Values estimated by a neural network for known or invented materials:

La2ZrO5 [Cmcm, No. 63] / ML-r2SCAN0 / static k value: 13.6